Sc7CoO12 (space group P-1, triclinic), (110) surface; ML-r2SCAN; ionization potential: 5.33 eV
Ge2MgUO6 (space group P21/c), (001) surface; ML-r2SCAN; ionization potential: 5.85 eV
Hf2Zr21TiSe16S32 (space group C2), (110) surface; ML-r2SCAN; ionization potential: 6.00 eV
Ba2SrSb2P4 (space group P-1, triclinic), (1-12) surface; ML-r2SCAN+rVV10; ionization potential: 3.59 eV